Surrogate-model predictions

monoclinic Ag2SiS3(001) deposited on chalcopyrite MgGeP2(110)
functional: surrogate r2SCAN+rVV10
work per unit area to separate the interface into two free surfaces: 0.5 J/m²

cubic LaSb(100) deposited on cubic LaTe(100)
functional: surrogate r2SCAN+rVV10
work per unit area to separate the interface into two free surfaces: 1.4 J/m²

CaCu5-type YCo5(11-21) deposited on cubic KCl(110)
functional: surrogate r2SCAN+rVV10
remark: this method failed a lab check: work of separation
work per unit area to separate the interface into two free surfaces: 0.7 J/m²

cubic YZn(100) deposited on tetragonal AgYTe2(100)
functional: surrogate r2SCAN+rVV10
remark: this method failed a lab check: work of separation
work per unit area to separate the interface into two free surfaces: 1.8 J/m²

bcc W(111) deposited on cubic MgAu(110)
functional: surrogate r2SCAN+rVV10
work per unit area to separate the interface into two free surfaces: 2.9 J/m²

Im-3m Nb(100) on P-3m1 Er2O2Se(01-11)
functional: surrogate r2SCAN+rVV10
remark: this method failed a lab check: work of separation
work per unit area to separate the interface into two free surfaces: 1.8 J/m²

hexagonal YCu5(0001) deposited on tetragonal NbPd3(112)
functional: surrogate r2SCAN+rVV10
work per unit area to separate the interface into two free surfaces: 3.9 J/m²

I41/amd Mo2N(001) on P63/mmc Re(0001)
functional: surrogate r2SCAN+rVV10
work per unit area to separate the interface into two free surfaces: 4.2 J/m²

hexagonal TiB2(10-11) deposited on hexagonal CrSb(10-10)
functional: surrogate r2SCAN+rVV10
work per unit area to separate the interface into two free surfaces: 2.5 J/m²

hexagonal CdSe(11-20) deposited on rhombohedral BaGeF6(10-10)
functional: surrogate r2SCAN+rVV10
work per unit area to separate the interface into two free surfaces: 0.3 J/m²

hexagonal MoC(10-11) deposited on monoclinic Pt3Si(11-1)
functional: surrogate r2SCAN+rVV10
work per unit area to separate the interface into two free surfaces: 3.8 J/m²

tetragonal Ti5Se4(100) deposited on tetragonal AgYTe2(001)
functional: surrogate r2SCAN+rVV10
remark: this method failed a lab check: work of separation
work per unit area to separate the interface into two free surfaces: 0.6 J/m²

tetragonal CuAu(001) deposited on tetragonal V3B2(100)
functional: surrogate r2SCAN+rVV10
work per unit area to separate the interface into two free surfaces: 4.6 J/m²

γ′-Cu3Al(100) deposited on antifluorite Be2C(111)
functional: surrogate r2SCAN+rVV10
remark: this method failed a lab check: work of separation
work per unit area to separate the interface into two free surfaces: 1.3 J/m²

P4/mbm Nb3B2(100) on P-6m2 NbN(10-10)
functional: surrogate r2SCAN+rVV10
work per unit area to separate the interface into two free surfaces: 3.4 J/m²

Chevrel-phase Mo3Te4(10-11) deposited on cubic Mo3Ge(110)
functional: surrogate r2SCAN+rVV10
work per unit area to separate the interface into two free surfaces: 2.6 J/m²